Machine-learning estimates, not calculations

Task: estimate the estimated r2SCAN result for interstitial Ga atoms, q = -1 in Y2O3 in Ia-3 (bixbyite).
Answer: long-range migration barrier 1.03 eV